Estimates for ideal, clean interfaces

Crystal & Theory & Remark & Separation work [J/m^2] \\
\hline
NbRh$_3$(100) grown on Pd(100) & ML-estimated r2SCAN+rVV10 & - & 5.93 \\
WB(112) grown on AlO$_2$H(100) & ML-estimated r2SCAN+rVV10 & this method failed a lab check: work of separation & 0.59 \\
TiS$_3$(001) grown on CaAl$_4$O$_7$(110) & ML-estimated r2SCAN+rVV10 & - & 0.43 \\
CaZn$_2$P$_2$(10$\bar{1}$1) grown on NaCl(100) & ML-estimated r2SCAN+rVV10 & - & 0.49 \\
CrO$_2$(110) grown on HgF$_2$(111) & ML-estimated r2SCAN+rVV10 & this method failed a lab check: work of separation & 1.53 \\
monoclinic MoO$_2$(010) grown on Al(111) & ML-estimated r2SCAN+rVV10 & - & 2.58 \\
I-4 Ni3P(110) on I4/mcm CoSn2(100) & ML-estimated r2SCAN+rVV10 & - & 1.81 \\
ZrTe(10$\bar{1}$1) grown on LiF(100) & ML-estimated r2SCAN+rVV10 & this method failed a lab check: work of separation & 0.52 \\
Fm-3m YH2(111) on P63/mmc Co(10-10) & ML-estimated r2SCAN+rVV10 & - & 2.52 \\
Cmcm Zr3AlN(021) on Fm-3m NaBr(110) & ML-estimated r2SCAN+rVV10 & this method failed a lab check: work of separation & 0.79 \\
Ni$_2$Ge(101) grown on MgTe(10$\bar{1}$0) & ML-estimated r2SCAN+rVV10 & this method failed a lab check: work of separation & 1.26 \\
CsAu(110) grown on Na$_4$OI$_2$(001) & ML-estimated r2SCAN+rVV10 & - & 0.22 \\
CoSn$_2$(101) grown on NiSi(001) & ML-estimated r2SCAN+rVV10 & - & 1.92 \\
P63/mmc Ti(10-10) on Cmcm BaZnOS(110) & ML-estimated r2SCAN+rVV10 & this method failed a lab check: work of separation & 3 \\
Nb$_3$B$_4$(001) grown on ZrPtGe(001) & ML-estimated r2SCAN+rVV10 & - & 3.96 \\
LaSe(100) grown on Zn$_2$SnO$_4$(100) [spinel (110)] & ML-estimated r2SCAN+rVV10 & this method failed a lab check: work of separation & 2.3 \\
AlAs(110) grown on Ag$_2$ZnSnS$_4$(103) & ML-estimated r2SCAN+rVV10 & - & 1.07 \\
Nb$_5$Ge$_3$(110) grown on RuP$_2$(010) & ML-estimated r2SCAN+rVV10 & this method failed a lab check: work of separation & 3.48 \\
IrGe$_4$(10$\bar{1}$1) grown on Th(100) & ML-estimated r2SCAN+rVV10 & - & 2.74 \\
YAg(110) grown on Mo$_2$N(101) & ML-estimated r2SCAN+rVV10 & - & 3.16 \\
P21/m HfS3(001) on Pnma GeS(001) & ML-estimated r2SCAN+rVV10 & - & 0.24 \\
As(0001) grown on MnF$_2$(100) & ML-estimated r2SCAN+rVV10 & this method failed a lab check: work of separation & 0.29 \\
body-centered cubic W(110) grown on PrScO$_3$(100) & ML-estimated r2SCAN+rVV10 & this method failed a lab check: work of separation & 2.18 \\
Pmmn RuB2(001) on Pm-3m ZrRh3(111) & ML-estimated r2SCAN+rVV10 & - & 4.44 \\